# Properties predicted by machine learning for possibly hypothetical materials

[ML-r²SCAN] Ru3MoSb2 (Pmc2_1, no. 26): absorptive part of the interband relative permittivity at 5 eV = 10.8
[ML-r²SCAN] ordered PdGa0.5Al1.5 (Pmm2, no. 25): absorptive part of the interband relative permittivity at 5 eV = 7.17
[ML-r²SCAN] Ir4MnTi5 (P4/mmm, no. 123): absorptive part of the interband relative permittivity at 5 eV = 14.4
[ML-r²SCAN] Ti4AlN3 MAX phase: absorptive part of the interband relative permittivity at 5 eV = 8.37
[ML-r²SCAN] Y2PdAgSb4 (Amm2): absorptive part of the interband relative permittivity at 5 eV = 7.34
[ML-r²SCAN] Tb3Sn7TeRh9 (P3m1, no. 156): absorptive part of the interband relative permittivity at 5 eV = 9.0
[ML-r²SCAN] Ni16Mn15Y (Fm-3m, no. 225): absorptive part of the interband relative permittivity at 5 eV = 7.45
[ML-r²SCAN] InIrPd2 (Cmm2, no. 35): absorptive part of the interband relative permittivity at 5 eV = 6.42
[ML-r²SCAN] V4CNS2 (P-3m1, no. 164): absorptive part of the interband relative permittivity at 5 eV = 9.2
[ML-r²SCAN] Mg3Sr2Ge4 (Cmce, no. 64): absorptive part of the interband relative permittivity at 5 eV = 6.00
[ML-r²SCAN] Ir2Pt5Sb (I4/mmm, no. 139): absorptive part of the interband relative permittivity at 5 eV = 7.72
[ML-r²SCAN] Nb2HoY2B2C3 (Pm, no. 6): absorptive part of the interband relative permittivity at 5 eV = 8.10
[ML-r²SCAN] Fe9Y2La (R-3m, no. 166): absorptive part of the interband relative permittivity at 5 eV = 6.92
[ML-r²SCAN] Bi2PdLa2 (C2/m, no. 12): absorptive part of the interband relative permittivity at 5 eV = 8.9
[ML-r²SCAN] TaHfSi3 (Cmcm, no. 63): absorptive part of the interband relative permittivity at 5 eV = 15.2
[ML-r²SCAN] Al3NiTi12 (P4/mmm, no. 123): absorptive part of the interband relative permittivity at 5 eV = 6.72
[ML-r²SCAN] Zr2HgS4 (Cmcm, no. 63): absorptive part of the interband relative permittivity at 5 eV = 8.37
[ML-r²SCAN] LaCuN (Cmcm): absorptive part of the interband relative permittivity at 5 eV = 6.52
[ML-r²SCAN] Ba5Ti2VCd2Rh5 (Pbam): absorptive part of the interband relative permittivity at 5 eV = 4.54
[ML-r²SCAN] Cu2TiAs2 (P-3m1, no. 164): absorptive part of the interband relative permittivity at 5 eV = 8.04
[ML-r²SCAN] Mg4In2Ga5 (P2/m): absorptive part of the interband relative permittivity at 5 eV = 1.88
[ML-r²SCAN] Pt2IrSn3AgCu2Mg6 (P4/nmm, no. 129): absorptive part of the interband relative permittivity at 5 eV = 5.86
[ML-r²SCAN] Ga2Nb2Y (P4/mbm, no. 127): absorptive part of the interband relative permittivity at 5 eV = 9.4
[ML-r²SCAN] ordered Ba0.75Sr0.25Pt (P4/mmm, no. 123): absorptive part of the interband relative permittivity at 5 eV = 5.49